# ML estimates for real and hypothetical materials

compound  symmetry  theory  E$_{onset}$ (direct absorption, α = 10/μm) [eV]
Cr$_{12}$InTeRhO$_{23}$  P2$_1$/c, No. 14  ML-r2SCAN+U shifted to the HSE06 gap  1.86
NbTaLi$_6$S$_8$  P-4m2, No. 115  ML-r2SCAN+rVV10 shifted to the HSE06 gap  3.82
Ga$_2$BaGeO$_6$  C2/c, No. 15  ML-r2SCAN shifted to the HSE06 gap  5.66
Ti$_3$SeBr$_7$  P3, No. 143  ML-r2SCAN+U+rVV10 shifted to the HSE06 gap  2.65